Machine-learned estimates follow: all values approximate what the named method would give, and none is a calculation or measurement. Some random noise has been added.

The entry for La on the Ga sublattice directly beside the H interstitial in zinc-blende GaAs (remark: all defects neutral) records the ML-HSE06 pairwise binding energy as about 1.1 eV.
At the ML-r2SCAN level, the interface segregation energy (referenced to the dopant inside the semiconductor, negative if the best interface site attracts it) for the ScGa3 (relaxed from COD 1523115)/Si(110) heterointerface hosting interstitial vanadium (remark: an idealized interface) is -1.8 eV.
This section concerns a monovacancy with one Zn and one Al substituted in its first shell in silicon, whose vacancy-dopant cluster binding energy (amount by which the neutral cluster lies below all its isolated neutral parts) in ML-HSE06 is 3.3 eV.
Note that the ML-HSE06 binding energy (neutral pair relative to its separate neutral parts, positive if bound) for a complex of Mg substituting for Si and one Pd atom in place of a host Si atom at nearest-neighbour separation in SiGe, ordered as zinc blende (the real alloy is random) is 0.4 eV.
This section concerns an extra Ru atom between lattice sites trapped at a single vacancy in Si (Fd-3m) (remark: all defects neutral), whose defect-defect binding energy in ML-HSE06 is about 4.2 eV.
